According to ML-r2SCAN with HSE06 band edges, CrB on Si(001) (remark: this method failed a lab check) has a Schottky barrier height for electrons of 0.6 eV.
According to ML-r2SCAN with HSE06 band edges, the ZnO(10-10)–Ni2In3 interface (remark: this method failed a lab check) has a Schottky barrier height for electrons of 0.1 eV.
According to ML-r2SCAN with HSE06 band edges, the β-Ga2O3(100)–Er5Si3 interface (remark: this method failed a lab check; 4f levels left out) has a Schottky barrier height for electrons of 0.0 eV.
According to ML-r2SCAN with HSE06 band edges, GdB2 on AlN(10-10) (remark: this method failed a lab check; 4f levels left out) has a Schottky barrier height for electrons of 2.6 eV.
At the ML-r2SCAN with HSE06 band edges level, the diamond(111)–PdPb2 interface (remark: this method failed a lab check) shows a Schottky barrier height for electrons of 4.1 eV.
At the ML-r2SCAN with HSE06 band edges level, the AlAs(001)–CuAl2 interface (remark: this method failed a lab check) shows a Schottky barrier height for electrons of 0.8 eV.
According to ML-r2SCAN with HSE06 band edges, the Si(111)–Sc5Si3 interface, with interfacial C (remark: this method failed a lab check) has a Schottky barrier height for electrons of 0.2 eV.
According to ML-r2SCAN with HSE06 band edges, the c-BN(001)–Cr3Si interface (remark: this method failed a lab check) has a Schottky barrier height for electrons of 3.3 eV.
According to ML-r2SCAN with HSE06 band edges, the Si(100)–Hf2Pd interface (remark: this method failed a lab check) has a Schottky barrier height for electrons of 0.3 eV.
According to ML-r2SCAN with HSE06 band edges, the F-terminated diamond(100)–LaRu2 interface (remark: this method failed a lab check) has a Schottky barrier height for electrons of 0.3 eV.
At the ML-r2SCAN with HSE06 band edges level, the 6H-SiC(0001)–Au2Pb interface (remark: this method failed a lab check) shows a Schottky barrier height for electrons of 1.3 eV.
At the ML-r2SCAN with HSE06 band edges level, the AlGaN2(10-10)–Y3Si5 interface (remark: this method failed a lab check) shows a Schottky barrier height for electrons of 1.5 eV.
At the ML-r2SCAN with HSE06 band edges level, WIr3 on c-BN(001) (remark: this method failed a lab check) shows a Schottky barrier height for electrons of 3.5 eV.
According to ML-r2SCAN with HSE06 band edges, the H-terminated diamond(111)–Hf2Ga interface (remark: this method failed a lab check) has a Schottky barrier height for electrons of 4.8 eV.
At the ML-r2SCAN with HSE06 band edges level, Sm on 6H-SiC(0001) (remark: this method failed a lab check; 4f levels left out) shows a Schottky barrier height for electrons of 0.9 eV.
At the ML-r2SCAN with HSE06 band edges level, VNi2 on ZnSe(001) (remark: this method failed a lab check) shows a Schottky barrier height for electrons of 1.4 eV.